1. ScTeS$_{2}$ (space group #1): ML-r²SCAN and r²SCAN+rVV10 static dielectric constant 18.9
2. In$_{0.375}$Al$_{0.375}$Ga$_{0.25}$As/Al$_{0.9375}$Ga$_{0.0625}$As$_{0.5}$Sb$_{0.5}$ heterojunction grown on GaAs(001): ML-HSE06 + spin-orbit coupling (remark: this method failed a lab check) electron barrier from In$_{0.375}$Al$_{0.375}$Ga$_{0.25}$As into Al$_{0.9375}$Ga$_{0.0625}$As$_{0.5}$Sb$_{0.5}$ 0.05 eV
3. Ag2Be2Zn (space group I4/mmm), (001) surface: ML-RPBE E$_{ads}$(C) from RPBE 3.83 eV
4. InGaAs (In fraction 0.125)/GaSb heterojunction grown on In$_{0.125}$Al$_{0.875}$Sb(001): ML-HSE06 + spin-orbit coupling (remark: this method failed a lab check) electron barrier from In$_{0.125}$Ga$_{0.875}$As into GaSb 0.80 eV
5. La$_{8}$RuGe$_{2}$ (space group #166): ML-r²SCAN unscreened plasma frequency 2.38 eV
6. ScHf2Rh (space group Immm): ML-r²SCAN modulus of rigidity 61 GPa
7. NaBaFe$_{2}$F$_{9}$ (space group #14): ML-r²SCAN+U and HSE06 static dielectric constant 9.1
8. Hf$_{2}$NbZn$_{2}$ (space group #12): ML-r²SCAN modulus of rigidity 45.8 GPa
9. LaAgSn$_{2}$ (space group #123), (100) slab: ML-r²SCAN γ$_{surf}$ 0.79 J/m²
10. Li(110) on Si3N4(10−10) (α-silicon nitride structure): ML-r²SCAN+rVV10 (remark: this method failed a lab check) W$_{sep}$ 2.59 J/m²
11. bismuth niobate (space group #13): ML-HSE06 high-frequency relative permittivity 5.64
12. CuAu (101) on Mo$_{2}$C (111) (ζ-Fe2N type): ML-r²SCAN+rVV10 (remark: this method failed a lab check) W$_{sep}$ 2.90 J/m²
13. Rb$_{2}$Se$_{2}$ (space group #71): ML-r²SCAN predicted band gap E$_{g}$ 1.32 eV
14. Na$_{2}$ScFe$_{2}$AsO$_{8}$ (space group #155), V$_{O}^{0}$ defect, O-rich: ML-r²SCAN E$_{form}$ 3.24 eV
15. Sr2CePu2ScO10 (space group P-4): ML-r²SCAN+U and HSE06 static dielectric constant 23.4
16. Li$_{2}$Nb$_{2}$Ga$_{5}$RhAu$_{2}$ (space group #99): ML-r²SCAN formation energy from the elements -0.42 eV atom⁻¹
17. C$_{26}$H$_{6}$F$_{10}$N$_{2}$ (space group #2): ML-r²SCAN+rVV10 predicted band gap E$_{g}$ 1.43 eV
18. CaVHHfO$_{6}$ (space group #14): ML-r²SCAN modulus of rigidity 43.6 GPa
19. Ti$_{3}$Au on ZrO$_{2}$, interfacial oxygen 7 nm⁻²: ML-r²SCAN (remark: a learned potential made the glass) unrelaxed work of adhesion 3.79 J/m²
20. LaBi$_{3}$Te$_{6}$ (space group #11), N$_{Te}$ defect: ML-HSE06 (remark: further charges may be stable) (-1/0) CTL above the VBM 0.01 eV
21. zinc (space group #194), isolated Hf solute atom: ML-r²SCAN enthalpy of dissolution of the solute from its elemental form -0.12 eV
22. aluminium vanadate (space group #60), v$_{O}^{0}$ defect, O-rich: ML-r²SCAN E$_{form}$ 3.92 eV
23. cubic SiGe (110)/4H SiC (11$\bar{2}$0) interface: ML-r²SCAN+rVV10 (remark: this method failed a lab check) W$_{sep}$ 2.70 J/m²
24. orthorhombic Ru$_{5}$Si$_{3}$ (100) on a cubic SrS (100) substrate: ML-r²SCAN+rVV10 with HSE06 band edges (remark: this method failed a lab check) n-type Schottky barrier height 1.09 eV